Predictions of a model fitted to DFT for materials that may not exist (not calculations)

Crystal, Symmetry, Theory, Hole effective mass m_h* [m₀]
Al2 Ca3 O18 S6, "R-3c, rhombohedral", ML-r2SCAN, 18
Ba1 C1 Ge6 N7, "Imm2, orthorhombic", ML-r2SCAN, 3.0